# Neural-network predictions for known or invented materials (not simulated directly)

Calculations on Ca2Pd3Au2 (space group C2/m) with ML-r2SCAN yield a permittivity at 633 nm (ε2) of 13.